Estimates for ideal, clean interfaces

| Formula | Method | Remark | Work of separation [J/m²] |
|---|---|---|---|
| tetragonal PbTiO3(100)/CuBr(110) junction | ML-r2SCAN+rVV10 | - | 0.41 |
| Sb(0001)/Ti2N(110) stack | ML-r2SCAN+rVV10 | this method has passed no lab check, and failed one on pairs that react | 2.28 |